{"formula": "LaAl0.75Y0.25O3/PbSn0.5Ti0.5O3 heterojunction, strained to LaYO3 (001)", "xc": "an ML model of a dielectric-dependent hybrid with spin–orbit coupling", "remark": "this method failed a lab check", "conduction-band offset (PbSn0.5Ti0.5O3 minus LaAl0.75Y0.25O3) [eV]": -2.1}
{"formula": "MnIr (112) on a MnTiO3 (10-14) substrate", "xc": "ML-r2SCAN+rVV10 with HSE06 band edges", "remark": "this method failed a lab check", "E_c − E_F at the interface [eV]": 1.4}
{"formula": "zinc silicon phosphide", "sg": "I-42d, No. 122", "case": "dysprosium substitutional on zinc, in the growth that favours it most", "xc": "ML-r2SCAN with HSE06 band edges", "remark": "further charges may be stable", "defect formation energy at mid-gap [eV]": 2.3}
{"formula": "Ca4ZnNi2Pt5", "sg": "P-43m, No. 215", "xc": "ML-r²SCAN", "plasma frequency [eV]": 2.8}
{"formula": "a-As27Ge26P47", "xc": "ML-r2SCAN with HSE06's shift", "remark": "a learned potential made the glass; this method failed a lab check", "estimated optical band gap (Tauc) [eV]": 1.1}
{"formula": "RbInGe7P2", "sg": "Pm, No. 6", "xc": "ML-r²SCAN", "isotopically pure average lattice thermal conductivity at 300 K (r2SCAN, BTE) [W/(m K)]": 5}
{"formula": "Ru2S", "sg": "I41/amd", "xc": "ML-r²SCAN", "estimated electronic band gap [eV]": 0.0}
{"formula": "La2ZrNpSe2S5", "sg": "Immm", "case": "at 300 K", "xc": "ML-r²SCAN", "isotopically pure lattice thermal conductivity [W/(m K)]": 2.6}
{"formula": "monolayer ZrS3 on IrTe2", "xc": "ML-r2SCAN+rVV10 with HSE06 band edges", "remark": "this method failed a lab check", "E_c − E_F at the interface [eV]": 0.4}
{"formula": "Mg32InGa7Co2Ge8Pt14", "sg": "P-1", "xc": "ML-r²SCAN", "plasma frequency [eV]": 2.8}
{"formula": "Na3LiHf2Se6", "sg": "C2/m", "xc": "ML-r²SCAN", "electronic part of the relative permittivity (ε_el)": 6.2}
{"formula": "MoRh2Pt(011)", "sg": "Ama2, No. 40", "xc": "ML-r²SCAN", "surface energy γ [J/m²]": 2.5}
{"formula": "Al6Ni4AgBi", "sg": "P4/mmm", "xc": "ML-r²SCAN", "bulk modulus [GPa]": 77}
{"formula": "MgZnSn2As4", "sg": "I-4, No. 82", "case": "aluminum substitutional on magnesium, in the growth that favours it most", "xc": "ML-r2SCAN+rVV10 with HSE06 band edges", "remark": "further charges may be stable", "defect formation energy at mid-gap [eV]": 0.0}
{"formula": "YEr4Al11SiGe2", "sg": "P-1", "xc": "ML-r²SCAN", "bulk modulus [GPa]": 86}
{"formula": "FeZr in contact with a-Al2O3", "xc": "ML-r²SCAN", "remark": "a learned potential made the glass; this method failed a lab check", "eWF [eV]": 3.6}